Estimates, from a fitted model

# ML-estimated volume per atom V₀ [Å³]; ML-estimated energy of formation [eV per atom]; ML-estimated Debye temperature [K]; ML-estimated bulk modulus K [GPa]; ML-estimated Young modulus [GPa]
Ti2Ba2Te2As4O: 25.3 -1.36 209 45 64
CaNiPd3O8 (R-3m): 12.77 -1.11 373 90 120
LaCa5IO11: 14.16 -2.74 467 110 140
GeH3I: 20.2 -0.05 137 8 12
KTaAg2Se4: 28.3 -0.70 127 19 20
SbI2O: 31.2 -0.70 129 17 24
CuAs7PSe7Cl: 26.7 -0.15 171 20 26
Mg3.43Lu0.57Bi3: 29.0 -0.43 190 40 53
IF3: 17.30 -1.33 174 13 23
Rh3Pt2: 14.29 -0.02 381 270 310
H6Hg2IN9Zn6: 13.05 -0.03 272 63 66
ReCsBr4O4: 26.8 -1.16 116 12 15
Al0.01Cr2Cd0.99Se3.95: 22.1 -0.73 234 80 70
PdRbPrO3: 16.40 -2.18 339 90 120
Cu2H14C6F2Cl2O9: 10.13 -0.85 330 21 29
NiSb8Ru3: 21.2 -0.21 295 110 160
CuNaSe4: 23.8 -0.39 189 27 31
Tl2Mg3Se4: 25.9 -1.07 186 32 42
Fe2LiBa2N3: 16.97 -0.65 305 65 80
RbSiClO6: 14.28 -1.23 348 35 50
ZnSr2B2S6: 21.5 -1.33 284 39 53
V2MoK2O9: 15.66 -2.31 308 36 49
TiCeSi: 22.1 -0.67 288 66 100
Gd2B3C2: 12.51 -0.55 424 130 160